Estimates, from a fitted model

compound | ML-estimated C_12 [GPa]
Cu0.93Au0.07 | 120
Ca0.12Mn2.3814Al1.98Zn0.0486Fe0.47Si3O12 | 110
CoORh | 140
Cs0.05Rb0.95 | 2.5
MgNi3 (Pm-3m, no. 221) | 110
Ni3.04Al0.792Ga0.088Ta0.08 | 150
La0.86Gd0.14 | 20
HoV | 46